Neural-network predictions for possibly hypothetical materials

Calculations on monoclinic InZn$_2$Ni$_8$ in C2/m with ML-r2SCAN yield a real part of the dielectric function at 633 nm of -10.
Calculations on tetragonal Mn$_2$BaC$_2$ in I4/mmm with ML-r2SCAN yield an Im ε$_{inter}$ at ħω = 1 eV of 17.